Estimated by a model fitted to DFT

1. zinc-blende GaP (space group F-43m), single H interstitial and an interstitial Ga atom side by side: ML-HSE06 (remark: shallow levels aren't counted) thermodynamic +2/+1 level above the valence band 0.94 eV
2. 4H-SiC, P_C substitutional defect immediately neighbouring Ag occupying one Si site: ML-HSE06 (remark: shallow levels aren't counted) E(-1/-2) − E_VBM 2 eV
3. beta-Ga2O3 (space group C2/m), Na on Ga's site next to interstitial Na: ML-predicted HSE06 (remark: shallow levels aren't counted) transition level above valence band (+2/+1) 0.31 eV
4. wurtzite GaN (space group P63mc), extra, interstitial Cu atom paired with an extra, interstitial Na atom: ML-estimated HSE06 (remark: shallow levels aren't counted) transition level for +2/0 relative to the VBM 2.61 eV
5. tetragonal SrTiO3 (space group I4/mcm), complex of substitutional Li on the Sr sublattice and a H interstitial: ML-estimated HSE06 (remark: shallow levels aren't counted) thermodynamic charge transition level (+1/0) from the valence band 0.32 eV
6. wurtzite BeO (space group P63mc), interstitial Cl next to interstitial Fe: surrogate HSE06 (remark: shallow levels aren't counted) ε(-3/-5) above the valence band maximum 9.37 eV
7. wurtzite ZnO (space group P63mc), In atom occupying a Zn site beside As in place of one O atom: ML-HSE06 (remark: shallow levels aren't counted) +1/0 level relative to the VBM 0.94 eV
8. monoclinic ZrO2, Ba_Zr-Mg_Zr pair: estimated HSE06 (remark: shallow levels aren't counted) transition level above valence band (-2/-4) 2.48 eV
9. cubic diamond (C), nearest-neighbour pair of Te on the C sublattice and a single Te atom replacing C: surrogate HSE06 (remark: shallow levels aren't counted) E(+2/+1) − E_VBM 2.38 eV
10. Si-I, Mn on Si's site next to interstitial Na: surrogate HSE06 (remark: shallow levels aren't counted) energy of the +2/+1 transition above the valence band top 0.05 eV
11. hexagonal La2O3, single Cu interstitial with a single C atom replacing O as its nearest neighbour: surrogate HSE06 (remark: shallow levels aren't counted) transition level for +5/+3 relative to the VBM 2.74 eV
12. Cu2O (space group Pn-3m), Ge on Cu's site next to I on O's site: surrogate HSE06 (remark: shallow levels aren't counted) E(+1/0) − E_VBM 0.65 eV
13. bulk 2H-MoS2, Sc atom occupying a Mo site beside Mn substituting for Mo: ML-estimated HSE06 (remark: shallow levels aren't counted) -1/-2 thermodynamic level (from VBM) 1.08 eV
14. sapphire (Al2O3), complex of a single Co interstitial and Cl on the O sublattice at nearest-neighbour separation: surrogate HSE06 (remark: shallow levels aren't counted) +3/+2 level, VBM-referenced 2.86 eV
15. β-Si3N4 (space group P63/m), complex of substitutional calcium on the silicon sublattice and a lanthanum atom occupying a silicon site: estimated HSE06 (remark: shallow levels aren't counted) position of the -1/-2 level above the VBM 1.91 eV
16. crystalline InGaZnO4, with Ga and Zn ordered in rows, magnesium at a gallium site paired with rhenium at a zinc site: surrogate HSE06 (remark: shallow levels aren't counted) transition level above valence band (+2/+1) 1.98 eV
17. BN (space group F-43m), F at a site normally held by N adjacent to S occupying one N site: surrogate HSE06 (remark: shallow levels aren't counted) transition level above valence band (+2/+1) 2.75 eV
18. hexagonal GeO2, Mg on Ge's site next to Se on O's site: estimated HSE06 (remark: shallow levels aren't counted) position of the +1/0 level above the VBM 2.09 eV
19. monoclinic HfO2, nearest-neighbor pair of interstitial Ni and La on the Hf site: surrogate HSE06 (remark: shallow levels aren't counted) +1/0 charge-state transition energy above the VBM 2.5 eV
20. 2H-WSe2 (space group P63/mmc), interstitial H next to interstitial vanadium (V, which isn't a vacancy): surrogate DFT-HSE06 (remark: shallow levels aren't counted) transition level above valence band (+3/+2) 0.21 eV
21. fluorite CeO2, single N interstitial next to a single In atom replacing Ce: surrogate HSE06 (remark: shallow levels aren't counted) (-1/-2) level measured from the valence band maximum 2.47 eV
22. zinc-blende InP, As-on-In substitution immediately neighbouring Cd occupying one In site: surrogate HSE06 (remark: shallow levels aren't counted) +1/0 charge-state transition energy above the VBM 0.9 eV
23. rhombohedral LaAlO3, Sc_Al substitution paired with interstitial fluorine: surrogate HSE06 (remark: shallow levels aren't counted) location of ε(0/-1) above the valence band edge 0.94 eV
24. 2H-WS2 (space group P63/mmc), Be_W-V_W pair: surrogate HSE06 (remark: shallow levels aren't counted) transition level above valence band (-2/-3) 1.24 eV
25. bixbyite In2O3, 1NN complex of one Ca atom in place of a host In atom with an extra Li atom between lattice sites: estimated HSE06 (remark: shallow levels aren't counted) thermodynamic charge transition level (+1/0) from the valence band 0.32 eV
26. zinc-blende AlAs, nearest-neighbor pair of Mg on the Al site and Lu in place of one Al atom: ML-predicted HSE06 (remark: shallow levels aren't counted) ε(0/-1) above the valence band maximum 0.06 eV
27. rutile SnO2, first-neighbour pair formed by an interstitial F atom and Br substituting for O: surrogate HSE06 (remark: shallow levels aren't counted) transition level above valence band (+3/+2) 0.1 eV
28. alpha-quartz SiO2, V_O defect immediately neighbouring a single Si atom replacing O: ML-HSE06 (remark: shallow levels aren't counted) energy of the +4/+2 transition above the valence band top 0.71 eV
29. HfSiO4 (space group I41/amd), substitutional Zn on the Hf sublattice beside P in place of one O atom: ML-predicted HSE06 (remark: shallow levels aren't counted) -2/-3 ionization level above the VBM 4.04 eV
30. anatase TiO2 (space group I41/amd), Zn on Ti's site next to interstitial Ni: ML-estimated HSE06 (remark: shallow levels aren't counted) +2/0 ionization level above the VBM 1 eV
31. germanium, complex of gold replacing a germanium atom and nitrogen in place of one germanium atom: ML-predicted HSE06 (remark: shallow levels aren't counted) (-1/-2) level measured from the valence band maximum 0.67 eV
32. bixbyite Y2O3, interstitial O atom immediately neighbouring interstitial K: estimated HSE06 (remark: shallow levels aren't counted) position of the +2/+1 level above the VBM 0.47 eV